Predictions of a model fitted to DFT for materials that may not exist.

ML-r2SCAN+rVV10 gives Zn (0001) bonded to SiO<sub>2</sub> (101) (α-cristobalite type) (remark: this method failed a lab check) a work of separation of 0.25 J/m².

ML-r2SCAN+rVV10 predicts that Ru (0001) bonded to Co-ended FeSi-type CoSi (111) (remark: this method failed a lab check) has a work of separation of 4.30 J/m².

ML-r2SCAN+rVV10 predicts that Bi (0001) bonded to caesium chloride-type RuSi (110) (remark: this method failed a lab check) has a work of separation of 1.04 J/m².

ML-r2SCAN+rVV10 gives Ag (111) bonded to rutile-type RuO<sub>2</sub> (110) (remark: this method failed a lab check) a work of separation of 1.45 J/m².

ML-r2SCAN+rVV10 gives Nb (110) bonded to CuAl2-type Mo<sub>2</sub>B (101) (remark: this method failed a lab check) a work of separation of 4.92 J/m².

ML-r2SCAN+rVV10 predicts that Na(110) on GeO2(101) (rutile structure) (remark: this method failed a lab check) has a work of separation of 1.86 J/m².

ML-r2SCAN+rVV10 predicts that Ir (111) bonded to BN (0001) (layered boron nitride type) (remark: this method failed a lab check) has a work of separation of 0.52 J/m².

ML-r2SCAN+rVV10 predicts that Mo (110) bonded to ruthenium diboride-type RuB<sub>2</sub> (110) (remark: this method failed a lab check) has a work of separation of 4.99 J/m².

ML-r2SCAN+rVV10 predicts that Co (0001) bonded to Zr-ended aluminium diboride-type ZrB<sub>2</sub> (0001) (remark: this method failed a lab check) has a work of separation of 4.75 J/m².

ML-r2SCAN+rVV10 predicts that CuAu (101) bonded to delafossite-type PtCoO<sub>2</sub> (11−20) (remark: this method failed a lab check) has a work of separation of 2.01 J/m².

ML-r2SCAN+rVV10 gives AgMg (110) bonded to Al<sub>2</sub>O<sub>3</sub> (01−12) (corundum type) (remark: this method failed a lab check) a work of separation of 1.25 J/m².

ML-r2SCAN+rVV10 gives Ti (0001) bonded to ZrO<sub>2</sub> (001) (tetragonal zirconia type) (remark: this method failed a lab check) a work of separation of 3.14 J/m².